Within ML-DFT (r2SCAN), the CdZnTe₂(110)/WGe₂ interface is found to have an interfacial energy γ of 1.34 J m⁻².
the Si(100)/LaIr₅ interface was studied in ML-r2SCAN with HSE06 band edges (remark: this method failed a lab check), where its Schottky barrier height for electrons equals 0.51 eV.
Within ML-DFT (r2SCAN), TiTaSnC(0001) in P-6m2, hexagonal is found to have a vacuum work function of 4.87 eV.
C on P's site in CdP2 in P43212 (in the growth that favours it most) was studied in ML-r2SCAN with HSE06 band edges (remark: further charges may be stable), where its formation energy ΔE_f with the Fermi level at the center of the bandgap equals 2.15 eV.